Estimated by a model fitted to DFT

ML-estimated r2SCAN+rVV10 predicts that SrWO$_{4}$ (101) covered by Cr$_{3}$C$_{2}$ (101) (remark: this method failed a lab check: work of separation) has a W$_{sep}$ of 0.95 J/m².